This document contains no calculations or measurements, only machine-learned estimates of what each named method would give. Some random noise has been added.

[ML-predicted HSE06] The overall cluster binding energy (all species neutral, positive when more stable than the fully separated parts) for the vacancy-centred SeSV cluster in diamond cubic Si (Fd-3m) is 5.38 eV.
Here the binding energy of the complex for neutral defects (energy cost of separating the pair) for the N<sub>Si</sub>-Fe<sub>i</sub> associate in Si (silicon) is given by ML-predicted HSE06 as about 1.78 eV.
As for the complex formed by a substitutional Sb impurity at the Al site and a Cl interstitial in alpha-Al<sub>2</sub>O<sub>3</sub>, the binding energy E<sub>b</sub> for neutral defects (positive means attraction) with ML-predicted HSE06 comes out at 5.5 eV.
If ML-predicted HSE06 is used for a nearest-neighbor Tiᵢ–H_N pair in BN (F4̄3m), the resulting binding energy Eb (energy cost of separating the pair) for neutral pair from neutral constituents is 5.8 eV.
For a system consisting of the Ir(111)/Al-terminated 312 MAX-structured Ti₃AlC₂(0001) stack with Zr impurities at 7.0e14 cm⁻² between the layers (remark: not checked against measurements), the ML-predicted r2SCAN relaxed adhesion energy (work per area to split the interface, minimized over which surface keeps the impurity) is 2.48 J m⁻².
Within the ML-predicted HSE06 approximation, the Eb (neutral defects, > 0 is attractive) for the (Bi_N–Bᵢ) defect complex in β-silicon nitride takes the value about -0.7 eV.
What does ML-predicted HSE06 give for the Eb for neutral defects (positive if bound) of Hf on In's site next to interstitial W in zinc-blende InP (F-43m)? about 0.67 eV.
This section concerns a Hf–In defect pair (HfLa–InLa) in A-La<sub>2</sub>O<sub>3</sub>, whose binding energy of the complex (neutral defects, energy released on pairing) in ML-predicted HSE06 is about 0.76 eV.
Within ML-predicted r2SCAN, the bulk-to-interface segregation energy for substitutional Be on the Si site where Pd₂Ge meets Si(111) (remark: an idealized interface) comes to -1.42 eV.
Here the segregation energy (minimum dopant energy over interface sites minus its energy within the semiconductor) for one vanadium atom in an interstitial position where ScZn meets Si(100) (remark: an idealized interface) is given by ML-predicted r2SCAN as about -3.13 eV.
